Estimates, from a fitted model

# ML-estimated highest zone-centre phonon frequency [cm-1]; ML-estimated Debye temperature [K]
LaMo2Si2N is 578, 430
Sr0.16Ba1.84CoWO6 is 819, 370
TaAgGeS5 is 455, 230
Na6Ag4O2 is 333, 230
Mn0.16GaFe0.84Co2 is 276, 410
AgTe2I is 161, 130
K0.33Bi1.67O3 is 616, 220
La2Zn3Mo3O15 is 910, 340